Machine-learning estimates, not calculations

ML-HSE06 predicts that the Lu_In-P_i complex in zinc-blende InP in F-43m has a binding energy for Lu_In(0) + P_i(+3) → Lu_In–P_i(+3) of 0.31 eV.
ML-estimated HSE06 predicts that C on the Hf site paired with a Nb_Hf substitution in monoclinic HfO2 in P21/c has a neutral binding energy of 0.4 eV.
surrogate HSE06 predicts that a nearest-neighbor pair of substitutional iron on the molybdenum sublattice and a barium atom occupying a molybdenum site in 2H-MoS2 in P63/mmc has a pair binding energy (Ba_Mo(-2) + Fe_Mo(0) → Ba_Mo–Fe_Mo(-2)) of 0.04 eV.
ML-HSE06 predicts that the 1NN complex of one C atom in place of a host Si atom with a single Be interstitial in zinc-blende SiGe (an ordered alloy) has a binding energy (positive if they attract) (C_Si(0) + Be_i(+1) → C_Si–Be_i(+1)) of 0.65 eV.
ML-HSE06 predicts that Ca on Al's site next to Mo on Al's site in α-Al2O3 in R-3c has an association energy for Ca_Al(-1) + Mo_Al(0) → Ca_Al–Mo_Al(-1) of 0.19 eV.
ML-estimated HSE06 gives a complex of Be on the Ga sublattice and the Nb-on-Ga substitution at nearest-neighbour separation in CuAu-I ordered InGaAs2 (an ordered alloy) a binding energy (attraction positive) for Be_Ga(-1) + Nb_Ga(0) → Be_Ga–Nb_Ga(-1) of 0.08 eV.
surrogate HSE06 predicts that Ba at a site normally held by Ge adjacent to Cl at a site normally held by O in α-quartz GeO2 has a complex binding energy with E_F at mid-gap of 2.44 eV.
ML-predicted HSE06 gives Mo on Zr's site next to Se on O's site in monoclinic ZrO2 a binding energy of the +1 complex of 0.4 eV.
ML-predicted HSE06 predicts that S on C's site next to interstitial Cu in 4H-SiC has a binding energy associated with S_C(+1) + Cu_i(0) → S_C–Cu_i(+1) of 1.46 eV.
surrogate HSE06 predicts that Al substituting for Zn paired with a Cl interstitial in zincite (ZnO) has a binding energy with pair and constituents neutral of -0.62 eV.
surrogate HSE06 gives the Be_Si-H_i complex in α-quartz SiO2 in P3221 a pair binding energy (Be_Si(0) + H_i(+1) → Be_Si–H_i(+1)) of 1.31 eV.
surrogate HSE06 predicts that Ga on the N site next to Mo replacing a B atom in cubic BN has a charge-conserving binding energy for Ga_N(0) + Mo_B(+1) → Ga_N–Mo_B(+1) of 3.23 eV.
ML-HSE06 predicts that the nearest-neighbour configuration of one Sn atom in place of a host Ga atom and N at an interstitial site in zinc-blende GaAs has a neutral-state association energy of 1.19 eV.
surrogate HSE06 predicts that the Te_O-Ti_Cu complex in cuprite (Cu2O) has a binding energy (attraction positive) for Te_O(0) + Ti_Cu(0) → Te_O–Ti_Cu(0) of 0.41 eV.
estimated HSE06 gives Y substituting for Ga next to a Mn atom at an interstitial site in β-Ga2O3 in C2/m a charge-conserving binding energy for Y_Ga(0) + Mn_i(+3) → Y_Ga–Mn_i(+3) of 0 eV.
estimated HSE06 gives the Sr_Sc-Co_i complex in bixbyite Sc2O3 a binding energy associated with Sr_Sc(-1) + Co_i(+1) → Sr_Sc–Co_i(0) of 0.44 eV.
estimated HSE06 gives one Na atom in an interstitial position as a nearest neighbour of interstitial Na in zinc-blende GaP a binding energy associated with Na_i(+1) + Na_i(+1) → Na_i–Na_i(+2) of -0.3 eV.
surrogate HSE06 predicts that the Ca_Zr-Si_Hf complex in HfZrO4 in Pc (an ordered alloy) has a binding energy with pair and constituents neutral of 1.27 eV.
ML-HSE06 predicts that the first-neighbour pair formed by N occupying one O site and the Ga_O substitutional defect in rock-salt MgO has a binding energy (positive if they attract) (Ga_O(+5) + N_O(0) → Ga_O–N_O(+5)) of 1.23 eV.
ML-estimated HSE06 predicts that the V_O-Mn_i pair in rutile TiO2 has a reaction energy gain for v_O(0) + Mn_i(0) → v_O–Mn_i(0) of 0.54 eV.
ML-predicted HSE06 gives a complex of Cr at a C site and a vacant C site in diamond a binding energy of the pair in charge state -2 of 9.55 eV.
ML-predicted HSE06 predicts that the N_Si-Co_i pair in diamond cubic Si has a binding energy with pair and constituents neutral of 1.74 eV.
ML-estimated HSE06 predicts that a nearest-neighbor pair of manganese at a germanium site and aluminum in place of one germanium atom in diamond-cubic Ge in Fd-3m has a Fermi-level-dependent binding energy at the conduction band's bottom of -0.04 eV.
ML-estimated HSE06 gives Sn on the La site beside Se replacing an O atom in rhombohedral LaAlO3 an association energy for Se_O(0) + Sn_La(+1) → Se_O–Sn_La(+1) of 0.79 eV.